Crystal	Symmetry	Case	Method	Result
Ca2SnN	Cmcm	-	ML-r2SCAN, from the Fermi surface	mean plasma frequency 3.99 eV
Zr6AgZn	P4_2mc	(111) slab	ML-RPBE	adsorption energy of CO by RPBE -2.95 eV
ZrTi2O6	P1	-	ML-r²SCAN	electronic permittivity by r2SCAN 5.75
Th(WO4)(OH)2	Pnma	-	ML-r²SCAN	electronic permittivity 3.68